Machine-learning estimates, not calculations

| crystal | functional | remark | work of separation [J/m²] |
|---|---|---|---|
| orthorhombic V<sub>6</sub>Si<sub>5</sub>(110) with a cubic Al(111) overlayer | estimated r2SCAN+rVV10 | - | 2.9 |
| trigonal Mg<sub>3</sub>Sb<sub>2</sub>(01-11) with an orthorhombic ScGe(111) overlayer | estimated r2SCAN+rVV10 | this method failed a lab check: work of separation | 0.8 |
| tetragonal CaCrO<sub>4</sub>(100) with a hexagonal Zn(10-10) overlayer | estimated r2SCAN+rVV10 | this method failed a lab check: work of separation | 0.6 |
| CuAu(101) coating on SrMoO<sub>3</sub>(110) (cubic perovskite structure) | estimated r2SCAN+rVV10 | this method has passed no lab check, and failed one on pairs that react | 1.2 |
| cubic ScNi<sub>2</sub>(111) with an orthorhombic RuB<sub>2</sub>(100) overlayer | estimated r2SCAN+rVV10 | - | 4.5 |
| cubic Cu<sub>15</sub>Si<sub>4</sub>(100) with a tetragonal Ta<sub>4</sub>N<sub>5</sub>(001) overlayer | estimated r2SCAN+rVV10 | - | 2.1 |
| orthorhombic IrGe(011) with a tetragonal TiAl(001) overlayer | estimated r2SCAN+rVV10 | - | 4.2 |
| P63/mmc PdTe(10-10) on Pnma LaScO3(100) | estimated r2SCAN+rVV10 | this method failed a lab check: work of separation | 0.7 |
| orthorhombic PtGe(101) with a tetragonal Ti<sub>5</sub>Se<sub>4</sub>(110) overlayer | estimated r2SCAN+rVV10 | - | 1.5 |
| rhombohedral PdCoO<sub>2</sub>(01-15) with a cubic NdS(100) overlayer | estimated r2SCAN+rVV10 | - | 2.8 |
| Fm-3m LiF(100) on F-43m TiPtGe(100) | estimated r2SCAN+rVV10 | - | 0.4 |
| Mo(110) coating on CaF<sub>2</sub>(110) (fluorite structure) | estimated r2SCAN+rVV10 | this method failed a lab check: a work of adhesion's change between two substrates | 0.7 |